Ho₃Y₁₃O₂₄ in C2, no. 5 was studied in ML-r2SCAN meta-GGA (remark: without LO-TO splitting), where its highest optical phonon frequency at Γ equals 596 cm-1.